{"formula": "K2VBr4", "sg": "I4/mmm, #139", "xc": "ML-r²SCAN+U+rVV10", "in-plane electron effective mass m*ab [mₑ]": 0.80}
{"formula": "I4/mcm Ta2Si(101) on Fm-3m MgS(100)", "xc": "ML-r²SCAN+rVV10", "minimum distance across the interface d_min [Å]": 2.54}
{"formula": "NaCl-type NaH", "case": "Ho incorporated on the Na sublattice", "xc": "ML-hybrid DFT (HSE06)", "remark": "further charges may be stable; 4f levels left out", "transition level ε(+/0) measured down from the CBM [eV]": 0.84}
{"formula": "Ra4LuPO8", "sg": "P21/c, #14", "xc": "ML-r²SCAN+U", "highest zone-centre LO frequency [cm^-1]": 877}